Surrogate-model predictions

| Crystal | Theory | Remark | Work of separation per unit area [J/m^2] |
|---|---|---|---|
| Ca(100)/trigonal La2O3(0001) | ML-r²SCAN+rVV10 | this method failed a lab check: work of separation | 1 |